{"formula": "NaSr5V2Si2Sb", "sg": "Pmmm, No. 47", "xc": "ML-r²SCAN", "resistivity times mean free path [×10⁻¹⁶ Ω m²]": 74}
{"formula": "Fe5Ge3", "sg": "C2/c, No. 15", "xc": "ML-r²SCAN", "resistivity times mean free path [×10⁻¹⁶ Ω m²]": 19.3}
{"formula": "Ba6AuZn5", "sg": "Immm", "xc": "ML-r²SCAN", "resistivity times mean free path [×10⁻¹⁶ Ω m²]": 17.3}
{"formula": "LaNbSn2", "sg": "Cmcm, No. 63", "xc": "ML-r²SCAN", "resistivity times mean free path [×10⁻¹⁶ Ω m²]": 30.3}
{"formula": "Zr2FeIr3Al4", "sg": "P-4m2, No. 115", "xc": "ML-r²SCAN", "resistivity times mean free path [×10⁻¹⁶ Ω m²]": 17.2}
{"formula": "tetragonal BaNi2P4", "xc": "ML-r²SCAN", "resistivity times mean free path [×10⁻¹⁶ Ω m²]": 22.6}
{"formula": "La4ZrCo5", "sg": "P4/mmm, No. 123", "xc": "ML-r²SCAN", "resistivity times mean free path [×10⁻¹⁶ Ω m²]": 19.9}
{"formula": "CuGeS3", "sg": "P21/m, No. 11", "xc": "ML-r2SCAN+rVV10", "resistivity times mean free path [×10⁻¹⁶ Ω m²]": 40.2}
{"formula": "Na3Pt4Ga7", "sg": "P21, No. 4", "xc": "ML-r²SCAN", "resistivity times mean free path [×10⁻¹⁶ Ω m²]": 27.8}
{"formula": "Zr2Pt3Al", "sg": "P63/mmc", "xc": "ML-r²SCAN", "resistivity times mean free path [×10⁻¹⁶ Ω m²]": 18.2}
{"formula": "Y2SiPIr4", "sg": "P63mc", "xc": "ML-r²SCAN", "resistivity times mean free path [×10⁻¹⁶ Ω m²]": 25.5}
{"formula": "BaIn4Ag2Au", "sg": "R-3m, No. 166", "xc": "ML-r²SCAN", "resistivity times mean free path [×10⁻¹⁶ Ω m²]": 17.1}
{"formula": "LaPdSb2", "sg": "P2/m, No. 10", "xc": "ML-r²SCAN", "resistivity times mean free path [×10⁻¹⁶ Ω m²]": 22.3}
{"formula": "YNiMgSn2", "sg": "P4/nmm, No. 129", "xc": "ML-r²SCAN", "resistivity times mean free path [×10⁻¹⁶ Ω m²]": 22.9}
{"formula": "Ir2As", "sg": "Fm-3m, No. 225", "xc": "ML-r²SCAN", "resistivity times mean free path [×10⁻¹⁶ Ω m²]": 9.3}
{"formula": "InZr3Se4", "sg": "Pm-3m", "xc": "ML-r²SCAN", "resistivity times mean free path [×10⁻¹⁶ Ω m²]": 12.7}
{"formula": "Y2Ni2Ag", "sg": "Cmmm", "xc": "ML-r²SCAN", "resistivity times mean free path [×10⁻¹⁶ Ω m²]": 12.7}
{"formula": "Sr2InN", "sg": "P4/mmm", "xc": "ML-r2SCAN+rVV10", "resistivity times mean free path [×10⁻¹⁶ Ω m²]": 25.8}
{"formula": "Ca3Te4Al7", "sg": "C2/m, No. 12", "xc": "ML-r²SCAN", "resistivity times mean free path [×10⁻¹⁶ Ω m²]": 40.3}
{"formula": "Ca2Pd3Sb", "sg": "R-3m, No. 166", "xc": "ML-r²SCAN", "resistivity times mean free path [×10⁻¹⁶ Ω m²]": 15.6}
{"formula": "Y2MgAu3Ir4", "sg": "P3m1", "xc": "ML-r²SCAN", "resistivity times mean free path [×10⁻¹⁶ Ω m²]": 18.6}
{"formula": "Sr2Pd3Au2", "sg": "C2/m, No. 12", "xc": "ML-r²SCAN", "resistivity times mean free path [×10⁻¹⁶ Ω m²]": 23.4}
{"formula": "Nd15Cu5Si9Ru6", "sg": "P2, No. 3", "xc": "ML-r²SCAN", "resistivity times mean free path [×10⁻¹⁶ Ω m²]": 52.4}
{"formula": "Y2AgAu", "sg": "Fm-3m, No. 225", "xc": "ML-r²SCAN", "resistivity times mean free path [×10⁻¹⁶ Ω m²]": 13.6}
{"formula": "Sc8Zn2In", "sg": "Imm2, No. 44", "xc": "ML-r²SCAN", "resistivity times mean free path [×10⁻¹⁶ Ω m²]": 40.2}
{"formula": "Hf6Sc10Co4Sn3Pd17", "sg": "Amm2, No. 38", "xc": "ML-r²SCAN", "resistivity times mean free path [×10⁻¹⁶ Ω m²]": 28.1}
{"formula": "Ti12Nb7In3Fe3Sn3", "sg": "R32, No. 155", "xc": "ML-r²SCAN", "resistivity times mean free path [×10⁻¹⁶ Ω m²]": 25.9}
{"formula": "La4AuSbN2", "sg": "P-6m2, No. 187", "xc": "ML-r²SCAN", "resistivity times mean free path [×10⁻¹⁶ Ω m²]": 55.6}
{"formula": "SrAuBi", "sg": "F-43m, No. 216", "xc": "ML-r2SCAN+rVV10", "resistivity times mean free path [×10⁻¹⁶ Ω m²]": 361}
{"formula": "YCuNiS4", "sg": "P21/m, No. 11", "xc": "ML-r2SCAN+rVV10", "resistivity times mean free path [×10⁻¹⁶ Ω m²]": 44.0}
{"formula": "Zr3Cu4Ge4", "sg": "Immm, No. 71", "xc": "ML-r²SCAN", "resistivity times mean free path [×10⁻¹⁶ Ω m²]": 18.2}
{"formula": "Cr2CuAs2", "sg": "P-6m2", "xc": "ML-r2SCAN+rVV10", "resistivity times mean free path [×10⁻¹⁶ Ω m²]": 25.1}